Neither calculated nor measured, every value below is a machine-learned model's estimate of what the named method would find. Some random noise has been added.

Applied to the O_i defect at the interface between Er and Si(111) (remark: an idealized interface), estimated r2SCAN gives the interfacial dopant segregation energy as -2.9 eV.
Method: estimated r2SCAN; property: interfacial segregation energy (energy at the preferred interface site, taking the semiconductor interior as zero); structure: a single Sc interstitial at an interface site in the PtAl2/Si(110) stack (remark: an idealized interface); value: -3.0 eV.
Our estimated r2SCAN estimate of the work of separation for the Pd(001)-on-rutile-type SnO2(101) interface carrying an amount of O equivalent to 0.85 ML (remark: not checked against measurements) is 1.18 J/m².
For interstitial vanadium adjacent to a single Al atom replacing Si in silicon, we find the estimated HSE06 pair binding energy (neutral charge states, negative if unbound) to be 2.1 eV.
If estimated r2SCAN is used for the Rh(001)-on-HfO2(100) (polar orthorhombic hafnia structure) interface carrying 6.9 atoms of Mg per square nanometre (remark: not checked against measurements), the resulting relaxed work of separation (impurity left on the energetically preferred surface) is 1.01 J/m².
Estimated HSE06 puts the pair binding strength (energy by which the neutral pair lies below its separate neutral constituents) for a defect pair in tetragonal SrTiO3 with Ta substituting for Ti next to C at a site normally held by Ti at about 0.2 eV.
In this work, the pair binding energy for a pair of adjacent defects in germanium comprising the Ti_i defect and one Al atom in place of a host Ge atom (remark: all defects neutral) at the estimated HSE06 level is 1.36 eV.
